Output of a DFT surrogate for possibly hypothetical materials:

At the ML-r2SCAN level, tetragonal ZrNbV₂Zn₂Rh₄ in #123 shows a ρλ of 22 ×10⁻¹⁶ Ω m².